Approximate values from a learned model.

[an ML model of a dielectric-dependent hybrid with spin–orbit coupling] junction between LaInO3 and KTaO3 grown on BaSnO3(001) (remark: this method failed a lab check): conduction band offset of KTaO3 with respect to LaInO3 = -1.23 eV
[an ML model of a dielectric-dependent hybrid with spin–orbit coupling] junction between β-Al0.25In0.5Ga1.25O3 and β-Al0.5In0.5GaO3 grown on β-Al0.75Ga1.25O3(−201) (remark: this method failed a lab check): conduction band offset of β-Al0.5In0.5GaO3 with respect to β-Al0.25In0.5Ga1.25O3 = 0.15 eV
[an ML model of a dielectric-dependent hybrid with spin–orbit coupling] junction between YInO3 and Ba0.5Ca0.5Zr0.25Hf0.75O3 grown on Ba0.5Sr0.5HfO3(001) (remark: this method failed a lab check): conduction band offset of Ba0.5Ca0.5Zr0.25Hf0.75O3 with respect to YInO3 = 0.70 eV
[an ML model of a dielectric-dependent hybrid with spin–orbit coupling] β-Al0.5In0.5GaO3/β-Al0.25Ga1.75O3 on β-Al1.5In0.25Ga0.25O3(010) (remark: this method failed a lab check): conduction band offset of β-Al0.25Ga1.75O3 with respect to β-Al0.5In0.5GaO3 = 0.44 eV